formula  symmetry  method  remark  result
Mo5P4  I4/m  ML-r²SCAN  -  plasma frequency 3.6 eV
KScTe4  No. 125  ML-r²SCAN  -  formation energy -1.0 eV per atom
BaIr2Al2B  No. 123  ML-r²SCAN  -  formation energy -0.7 eV per atom
interface of β-AlGa0.5In0.5O3 with β-Al1.25In0.25Ga0.5O3, pseudomorphic on β-Al0.25In0.5Ga1.25O3(001)  -  an ML model of a dielectric-dependent hybrid with spin–orbit coupling  this method failed a lab check  hole barrier from the first layer into the second 0.2 eV